compound  theory  remark  n-SBH [eV]
ML PdS2 supported on Fe (110)  ML-r²SCAN+rVV10 with HSE06 band edges  this method failed a lab check  0.92
ML MoSi2N4 supported on Sn (100)  ML-r²SCAN+rVV10 with HSE06 band edges  this method failed a lab check  0.44
monolayer Bi2Se3 on Rh(110)  ML-r²SCAN+rVV10 with HSE06 band edges  this method failed a lab check  -0.49
ML InSe supported on AuAl2 (111)  ML-r²SCAN+rVV10 with HSE06 band edges  this method failed a lab check  0.19